Neural-network predictions (not simulated directly).

ML-r2SCAN meta-GGA gives NdGaO3 in P42/mnm, No. 136 (at 300 K) a κL (isotopically pure) of 6.0 W/m-K.
ML-r2SCAN meta-GGA predicts that Sr6La8Mg11ZnIn12 in P-42m, No. 111 has a formation energy of -0.45 eV/atom.
ML-r²SCAN with HSE06 band edges predicts that substitutional Sc on the Mg site (Sc_Mg) in MgGeO3 in C2/c, No. 15 (remark: further charges may be stable) has a trap level Et − Ev (0/-) of 4.52 eV.
ML-r²SCAN+rVV10 predicts that bilayer Zn(OH)2 (remark: this method failed a lab check) has a work of adhesion of 0.530 J/m2.